Machine-learning estimates, not calculations

| formula | functional | remark | interfacial work of separation [J m-2] |
|---|---|---|---|
| Fm-3m Li2S(110) on P4/nmm SmSF(001) | ML-predicted r2SCAN+rVV10 | - | 0.7 |
| monoclinic XeF4(10-2)/orthorhombic LaFeO3(100) | ML-predicted r2SCAN+rVV10 | - | 2.2 |
| P41212 TeO2(101) on F-43m GaN(110) | ML-predicted r2SCAN+rVV10 | - | 1.2 |
| Pnma Ru2Si(100) on I4/m Zr5Te4(110) | ML-predicted r2SCAN+rVV10 | - | 2.7 |
| orthorhombic Ta5B6(010)/tetragonal GeO2(100) | ML-predicted r2SCAN+rVV10 | this method failed a lab check: work of separation | 2 |
| α-SrTa2O6(100)/orthorhombic NdGaO3(001) | ML-predicted r2SCAN+rVV10 | - | 2.6 |
| trigonal Ta2C(01-11)/cubic VH2(111) | ML-predicted r2SCAN+rVV10 | - | 3.1 |
| cubic ScAl3(110)/tetragonal ZnSnP2(110) | ML-predicted r2SCAN+rVV10 | this method failed a lab check: work of separation | 2 |
| anti-ThCr2Si2-type Gd2BiO2(001)/cubic CaSe(100) | ML-predicted r2SCAN+rVV10 | this method failed a lab check: work of separation | 0.8 |
| rock-salt NdTe(100)/rhombohedral Ga2O3(0001) | ML-predicted r2SCAN+rVV10 | this method failed a lab check: work of separation | 1.6 |
| bcc W(110)/ε-ZnO2H2(001) | ML-predicted r2SCAN+rVV10 | this method failed a lab check: work of separation | 1.9 |
| body-centered tetragonal In(110)/B2 ErMg(110) | ML-predicted r2SCAN+rVV10 | - | 2 |
| I4/mmm Y2BiO2(103) on Pbcn Rh2S3(001) | ML-predicted r2SCAN+rVV10 | this method failed a lab check: work of separation | 1.6 |
| antifluorite Rh2P(111)/trigonal CaZn2P2(0001) | ML-predicted r2SCAN+rVV10 | this method failed a lab check: work of separation | 2.3 |
| tetragonal ZrAl3(001)/rhombohedral CdCl2(0001) | ML-predicted r2SCAN+rVV10 | this method failed a lab check: work of separation | 0.3 |
| cubic Si(110)/double perovskite Ca3WO6(010) | ML-predicted r2SCAN+rVV10 | - | 2 |